Compound & Symmetry & System & Method & Remark & Result \\
\hline
ZrNi$_2$Si$_2$/O-terminated diamond(001) interface & - & - & ML-r²SCAN & - & interface energy per unit area -3.18 J/m2 \\
tetragonal ZrGeO$_4$ & I4$_1$/amd & point defect $\mathrm{Zr_{i}}$ & ML-r2SCAN with HSE06 band edges & further charges may be stable & acceptor ionization energy (0/−) 5.11 eV \\